Approximate values from a learned model for possibly hypothetical materials.

At the ML-r2SCAN with HSE06 band edges level, Fe on Y's site in BaY2O4 (Pnma) (in the growth that favours it most) (remark: further charges may be stable) shows a midgap formation energy of 1.30 eV.
According to ML-r2SCAN+rVV10 with HSE06 band edges, Sn on Se's site in Zn4S3Se (P-43m) (in the growth that favours it most) (remark: further charges may be stable) has a midgap formation energy of 2.63 eV.
At the ML-r2SCAN with HSE06 band edges level, Cdᵢ in ordered Cd₀.₂Zn₀.₈O (I4̄m2) (in the growth that favours it most) (remark: further charges may be stable) shows a midgap formation energy of 1.52 eV.
At the ML-r2SCAN with HSE06 band edges level, Se_Sr in Sr₂SnSe₄ (Ama2) (in the growth that favours it most) (remark: further charges may be stable) shows a midgap formation energy of 1.17 eV.
According to ML-r2SCAN with HSE06 band edges, Mg_Li in Li₃Zn₂SbO₆ (C2/m) (in the growth that favours it most) (remark: further charges may be stable) has a midgap formation energy of -0.09 eV.
According to ML-r2SCAN+rVV10 with HSE06 band edges, Bᵢ in GaB₃Sb₄ (P4̄3m) (in the growth that favours it most) (remark: further charges may be stable) has a midgap formation energy of 4.08 eV.
According to ML-r2SCAN with HSE06 band edges, Cdᵢ in Mg₂Ge₃O₈ (C2/m) (in the growth that favours it most) (remark: further charges may be stable) has a midgap formation energy of 3.03 eV.
According to ML-r2SCAN+rVV10 with HSE06 band edges, Pm on Cd's site in Mg2Cd3Se5 (I-4m2) (in the growth that favours it most) (remark: further charges may be stable) has a midgap formation energy of 0.68 eV.
According to ML-r2SCAN with HSE06 band edges, interstitial H in BeSiP2 (Pmc21) (in the growth that favours it most) (remark: further charges may be stable) has a midgap formation energy of 1.92 eV.
At the ML-r2SCAN with HSE06 band edges level, Snᵢ in Ga₁₆Sn₇OsO₃₂ (Cm) (in the growth that favours it most) (remark: further charges may be stable) shows a midgap formation energy of 2.47 eV.
According to an ML model of the study of a defect (r2SCAN, against HSE06's band edges), Feᵢ in Zn₃Mo₂O₉ (P2₁/m) (remark: further charges may be stable) has a defect formation energy (DFE) with EF at the center of the band gap, under defect-favoring growth conditions of 1.59 eV.
At the ML-r2SCAN+rVV10 with HSE06 band edges level, Al_Mg in ordered Mg₀.₂₅Cd₀.₅Zn₀.₂₅Te (I4̄) (in the growth that favours it most) (remark: further charges may be stable) shows a midgap formation energy of -0.06 eV.
According to ML-r2SCAN with HSE06 band edges, B_Al in rock-salt AlN (in the growth that favours it most) (remark: further charges may be stable) has a midgap formation energy of 3.12 eV.
At the ML model of the study of a defect (r2SCAN+rVV10, against HSE06's band edges) level, Mg_Pb in PbPtBr₆ (C2/c) (remark: further charges may be stable) shows a defect formation energy (DFE) with EF at the center of the band gap, under defect-favoring growth conditions of 0.68 eV.
At the ML model of the study of a defect (r2SCAN, against HSE06's band edges) level, Hᵢ in orthorhombic Ta₃N₅ (remark: further charges may be stable) shows a defect formation energy (DFE) with EF at the center of the band gap, under defect-favoring growth conditions of 0.23 eV.
According to an ML model of the study of a defect (r2SCAN, against HSE06's band edges), Siᵢ in MgWO₄ (C2/m) (remark: further charges may be stable) has a defect formation energy (DFE) with EF at the center of the band gap, under defect-favoring growth conditions of 2.99 eV.
At the ML-r2SCAN+rVV10 with HSE06 band edges level, Li on Hg's site in MgHgZn2Te4 (I-42m) (in the growth that favours it most) (remark: further charges may be stable) shows a midgap formation energy of 0.05 eV.
At the ML-r2SCAN with HSE06 band edges level, Hᵢ in Ag₃PSe₄ (Pmn2₁) (in the growth that favours it most) (remark: further charges may be stable) shows a midgap formation energy of 1.47 eV.
At the ML-r2SCAN with HSE06 band edges level, S_N in Ca₃VN₃ (Cmcm) (in the growth that favours it most) (remark: further charges may be stable) shows a midgap formation energy of 1.85 eV.
According to ML-r2SCAN with HSE06 band edges, Cl_O in Lu₃Ga₅O₁₂ garnet (in the growth that favours it most) (remark: further charges may be stable) has a midgap formation energy of 1.55 eV.
According to ML-r2SCAN+rVV10 with HSE06 band edges, V_Li in LiAgGa₂Te₄ (I4̄) (in the growth that favours it most) (remark: further charges may be stable) has a midgap formation energy of -0.06 eV.
At the ML model of the study of a defect (r2SCAN+rVV10, against HSE06's band edges) level, Bᵢ in Tm₆Lu₂SeS₈O₃ (P3̄1c) (remark: further charges may be stable) shows a defect formation energy (DFE) with EF at the center of the band gap, under defect-favoring growth conditions of 2.73 eV.
At the ML-r2SCAN with HSE06 band edges level, Csᵢ in CsH₄F₅ (I4₁/a) (in the growth that favours it most) (remark: further charges may be stable) shows a midgap formation energy of 0.96 eV.
At the ML-r2SCAN with HSE06 band edges level, V_O in NaGeGaO₄ (I4̄) (in the growth that favours it most) (remark: further charges may be stable) shows a midgap formation energy of 0.86 eV.
According to ML-r2SCAN with HSE06 band edges, interstitial H in CuBSeS (Cc) (in the growth that favours it most) (remark: further charges may be stable) has a midgap formation energy of 1.59 eV.
According to ML-r2SCAN+rVV10 with HSE06 band edges, N on Sb's site in KSb (P21/c) (in the growth that favours it most) (remark: further charges may be stable) has a midgap formation energy of 2.69 eV.
At the ML-r2SCAN with HSE06 band edges level, Co_Mg in Mg₂ZnAs₂ (P3m1) (in the growth that favours it most) (remark: further charges may be stable) shows a midgap formation energy of 0.92 eV.
At the ML-r2SCAN with HSE06 band edges level, Hoᵢ in Ho₃O₄I (Cmcm) (in the growth that favours it most) (remark: further charges may be stable) shows a midgap formation energy of 1.31 eV.
According to ML-r2SCAN+rVV10 with HSE06 band edges, Cu_Sn in Bi₃CuSnS₇ (P6₃) (in the growth that favours it most) (remark: further charges may be stable) has a midgap formation energy of 1.02 eV.
According to ML-r2SCAN with HSE06 band edges, Mg on Al's site in ScAlN2 (Pmc21) (in the growth that favours it most) (remark: further charges may be stable) has a midgap formation energy of 0.15 eV.
According to ML-r2SCAN with HSE06 band edges, Al on Zr's site in Lu6ZrO8(PO4)2 (C2) (in the growth that favours it most) (remark: further charges may be stable) has a midgap formation energy of 0.05 eV.
According to ML-r2SCAN with HSE06 band edges, interstitial Co in Ca3BiN (Pm-3m) (in the growth that favours it most) (remark: further charges may be stable) has a midgap formation energy of 2.54 eV.